Estimates for ideal, clean interfaces

{"formula": "SrMg (111)/Ta5Ge3 (110) interface", "xc": "surrogate r2SCAN+rVV10", "work of separation per unit area [J/m²]": 2.25}
{"formula": "I41md NbP(103) on P-3m1 Ac2O3(01-11)", "xc": "surrogate r2SCAN+rVV10", "remark": "this method failed a lab check: work of separation", "work of separation per unit area [J/m²]": 1.24}